- nickel disilicide (110) [Fm$\bar{3}$m] contact to lutetium pyrosilicate (010) [C2/m], lattice match 2: ML-r2SCAN+rVV10 with HSE06 band edges (remark: this method failed a lab check) electron barrier 3.50 eV
- NbRh$_3$ (110) [Pm$\bar{3}$m] contact to silver bromide (100) [Fm$\bar{3}$m]: ML-r2SCAN+rVV10 with HSE06 band edges (remark: this method failed a lab check) electron barrier 0.73 eV
- PrMg$_2$ (111) [Fd$\bar{3}$m] contact to mercuric iodide (001) [P4$_2$/nmc]: ML-r2SCAN+rVV10 with HSE06 band edges (remark: this method failed a lab check; 4f levels left out) electron barrier 0.00 eV
- Pd$_4$Se (100) [P$\bar{4}$2$_1$c] contact to PZT 50/50 (110) [I4mm] [perovskite (100)]: ML-r2SCAN+rVV10 with HSE06 band edges (remark: this method failed a lab check) electron barrier 1.67 eV
- tantalum tetratelluride (100) [P4/mcc] contact to iron diphosphide (010) [Pnnm]: ML-r2SCAN+rVV10 with HSE06 band edges (remark: this method failed a lab check) electron barrier 0.32 eV
- titanium disilicide (001) [Fddd] contact to strontium yttrium oxide (001) [Pnma]: ML-r2SCAN+rVV10 with HSE06 band edges (remark: this method failed a lab check) electron barrier 1.30 eV
- silver (111) [Fm$\bar{3}$m] contact to germanium dioxide (10$\bar{1}$0) [P3$_1$21], lattice match 2: ML-r2SCAN+rVV10 with HSE06 band edges (remark: this method failed a lab check) electron barrier 2.21 eV
- Ir$_2$Si (001) [Pnma] contact to aluminum phosphide (110) [F$\bar{4}$3m]: ML-r2SCAN+rVV10 with HSE06 band edges (remark: this method failed a lab check) electron barrier 0.77 eV